{"formula": "Zn3NiPt8F40", "sg": "P1", "xc": "ML-GGA-PBEsol", "J_s [T]": 0.058}
{"formula": "Ba4Zr2In2PbS12", "sg": "P1", "xc": "ML-r2SCAN+rVV10 shifted to the HSE06 gap", "n_c(589 nm)": 2.84}
{"formula": "Se-Sn glass (21 at.% Sn, balance Se)", "xc": "ML-r2SCAN+rVV10", "remark": "a learned potential made the glass", "average number of nearest neighbors per atom": 2.6}
{"formula": "Ce2TaVO6", "sg": "Cmc21", "xc": "ML-r²SCAN", "maximum longitudinal piezoelectric coefficient d_33* [pC/N]": 4.1}
{"formula": "Cr2Fe24Ag5Pd13", "sg": "P4/mmm", "xc": "ML-r²SCAN", "Fermi-surface rms average of v_F [×10⁵ m/s]": 4.12}
{"formula": "Zr6MnIn2", "sg": "P-62m", "xc": "ML-r²SCAN", "remark": "probably metallic, and in good metals electrons carry most of the heat", "minimum phonon thermal conductivity [W/(m·K)]": 0.676}
{"formula": "Mg2Pd4HfSb", "sg": "P63/mmc", "xc": "ML-r²SCAN", "smallest principal value of unscreened ħω_p [eV]": 3.15}
{"formula": "Ni5AuIn6", "sg": "Cmmm", "xc": "ML-r²SCAN", "mean imaginary dielectric constant ε₂ due to interband transitions at wavelengths of 800 to 2500 nm": 9.0}